Rough figures, taken from calculations and perturbed at random.

System: P2/c NiWO4(120) on Pna21 ZnSiN2(010); functional: approximate r²SCAN+rVV10 with HSE06 band edges; valence band lineup (film measured from the substrate): about -1.1 eV.
According to approximate HSE06, the conduction band lineup (AlAs measured from GaAs) for the interface of AlAs grown on (001) GaAs equals about 0.2 eV.
Question: For AgTcO4 (001) covered by MgAu (100) (remark: this method failed a lab check: work of separation), what is the work of separation in approximate r²SCAN+rVV10? Answer: about 1.91 J/m2.
The approximate HSE06 number for the E_b for neutral pair from neutral constituents (positive means attraction) of the (N(O) + V(O)) complex in rutile stannic oxide is 0.61 eV.
